Learned estimates of DFT results for materials that may not exist:

When a-In2O3–MgO–Bi2O3 (71.7 mol% In2O3, 23 mol% MgO, 5.3 mol% Bi2O3) is calculated with ML-r²SCAN (remark: a learned potential made the glass), the low-frequency dielectric constant is 16.2. We ran ML-r2SCAN with HSE06 band edges on YSe deposited on c-BN(001) (remark: this method failed a lab check) and found that its n-type Schottky barrier is 3.30 eV. We ran ML-r2SCAN with HSE06 band edges on a Li_{Be} center in Be3ZnSe4 [P-43m, cubic] (in the growth regime where the defect forms most readily) (remark: further charges may be stable) and found that its defect formation enthalpy with the Fermi energy at midgap is -0.30 eV. We ran ML-r2SCAN+rVV10 on Ti5N2 [C2/c, monoclinic] and found that its predicted bandgap energy is 0.00 eV. When MoSrTeO5Cl2 [P21/c, monoclinic] is calculated with ML-r²SCAN, the hole effective mass is 3.09 m_0. When NbPd9Ga2 [P4/mmm] is calculated with ML-r²SCAN, the predicted bandgap energy is 0.00 eV. We ran ML-r²SCAN on CuFe2Se3 [Cmce] and found that its effective mass of electrons is 3.2 m_0. We ran ML-RPBE on the (0 1 0) Rh2Te3O9 surface [Pnma, orthorhombic] and found that its adsorption energy of atomic hydrogen at the GGA-RPBE level is -0.53 eV. We ran ML-r2SCAN and r2SCAN+rVV10 on Cd5TeSe4 [P3m1, trigonal] and found that its high-frequency dielectric constant is 6.74. We ran ML-r²SCAN on Sn3AlPd4Sr2 [P-4m2, tetragonal] and found that its B0 is 82 GPa. We ran ML-r2SCAN+rVV10 with HSE06 band edges on a CuAu(101) coating on SrSnO3(001) and found that its n-type Schottky barrier is 0.61 eV. We ran ML-r²SCAN on Cd6AlMnKTe9 [I-4, tetragonal] and found that its E_f is -0.61 eV per atom.